Values estimated by a neural network for known or invented materials.

When Pt in dilute solid solution in Cu is calculated with ML-r²SCAN, the solution enthalpy referenced to the pure solute element is -0.59 eV.
We ran ML-r²SCAN on a crystalline Cd/amorphous Al2O3 stack, with 4.5 O/nm² at the interface (remark: a learned potential made the glass) and found that its rigid work of separation is 2.66 J/m².